# Estimates from a network trained on simulations for possibly hypothetical materials

MgHg2Zn2Se5 (space group I-4m2, #119)
functional: ML-r2SCAN+rVV10
elastic tensor component C13: 50 GPa

O3MgIrFe3 (space group P-6, #174)
functional: ML-DFT (r2SCAN)
elastic tensor component C13: 104 GPa

Ca2MgRu6RhO14 (space group P21/c)
functional: ML-DFT (r2SCAN)
elastic tensor component C13: 143 GPa

Y3NiSi3 (space group C2/m, #12)
functional: ML-DFT (r2SCAN)
elastic tensor component C13: 47 GPa

Ca9Ta2BeTe6 (space group P1, #1)
functional: ML-DFT (r2SCAN)
elastic tensor component C13: 24 GPa

ZrAuCo2 (space group Cmcm, #63)
functional: ML-DFT (r2SCAN)
elastic tensor component C13: 116 GPa

Mg14Ga7NiPt21Rh5 (space group C2, #5)
functional: ML-DFT (r2SCAN)
elastic tensor component C13: 116 GPa

Sn2AuAl3 (space group R-3m, #166)
functional: ML-DFT (r2SCAN)
elastic tensor component C13: 55 GPa

HfTa4Zn5 (space group P4/mmm, #123)
functional: ML-DFT (r2SCAN)
elastic tensor component C13: 133 GPa

YAlGa2Ni (space group P-31m, #162)
functional: ML-DFT (r2SCAN)
elastic tensor component C13: 68 GPa

SrPd3As2 (space group C2/m, #12)
functional: ML-DFT (r2SCAN)
elastic tensor component C13: 78 GPa

RuFeB2 (space group P21/m)
functional: ML-DFT (r2SCAN)
elastic tensor component C13: 168 GPa

CaLaSn3Ge4 (space group Amm2, #38)
functional: ML-DFT (r2SCAN)
elastic tensor component C13: 38 GPa

KLaFe13Sb2As6 (space group R3, #146)
functional: ML-r2SCAN+rVV10
elastic tensor component C13: 43 GPa

LiScSe2 (space group R-3m, #166)
functional: ML-r2SCAN+rVV10
elastic tensor component C13: 23 GPa

Ta9AlRhS16O3 (space group P3m1, #156)
functional: ML-r2SCAN+rVV10
elastic tensor component C13: 30 GPa

MgPdZn2Al (space group Cmcm)
functional: ML-DFT (r2SCAN)
elastic tensor component C13: 66 GPa

Ho3Cu4Si4 (space group P4/mmm, #123)
functional: ML-DFT (r2SCAN)
elastic tensor component C13: 64 GPa

Sr2Ag3Sn2 (space group C2/m, #12)
functional: ML-DFT (r2SCAN)
elastic tensor component C13: 30 GPa

BaLa3Ca4 (space group Pmn21, #31)
functional: ML-DFT (r2SCAN)
elastic tensor component C13: 9 GPa

La16Sc8Ga6Sb3 (space group C2/m)
functional: ML-DFT (r2SCAN)
elastic tensor component C13: 27 GPa

Sc2Ag2Pd (space group Cmmm)
functional: ML-DFT (r2SCAN)
elastic tensor component C13: 78 GPa

Mn2NiAg6 (space group Fmmm, #69)
functional: ML-DFT (r2SCAN)
elastic tensor component C13: 85 GPa

Ca2Sn3InAl4 (space group P-4m2, #115)
functional: ML-DFT (r2SCAN)
elastic tensor component C13: 38 GPa

ScInTe3 (space group Cmc21, #36)
functional: ML-DFT (r2SCAN)
elastic tensor component C13: 17 GPa

ZrRh3As4 (space group P63/m, #176)
functional: ML-DFT (r2SCAN)
elastic tensor component C13: 115 GPa

CoSrO2 (space group R-3m, #166)
functional: ML-r2SCAN+U
elastic tensor component C13: 67 GPa

AsCu6Ni (space group P4/mmm, #123)
functional: ML-DFT (r2SCAN)
elastic tensor component C13: 133 GPa

Hf2ZrVNi6Rh (space group P63/mmc)
functional: ML-DFT (r2SCAN)
elastic tensor component C13: 119 GPa

PaBr3 (space group P63/mcm, #193)
functional: ML-r2SCAN+rVV10
elastic tensor component C13: 11 GPa

La3IrAl3B2 (space group P-62m, #189)
functional: ML-DFT (r2SCAN)
elastic tensor component C13: 66 GPa

Ti2Be5B4 (space group Fmmm, #69)
functional: ML-DFT (r2SCAN)
elastic tensor component C13: 56 GPa